| Formula | Symmetry | Theory | Result |
|---|---|---|---|
| gallium niobate (GaNbO4) | Pna2_1, No. 33 | ML-r2SCAN | CBM effective mass 2.70 m_e |
| ZnIn2Se4(100) [I-4]/LiNbO2(0001) [P6_3/mmc] heterojunction | - | ML-r2SCAN+rVV10 with HSE06 band edges | barrier height for holes going from ZnIn2Se4 to LiNbO2 -1.66 eV |